Output of a DFT surrogate for real and hypothetical materials (not first-principles results).

ML-DFT (r2SCAN) predicts that CoErB4 (No. 55) has a reflectance (550 nm) of 42.1 %.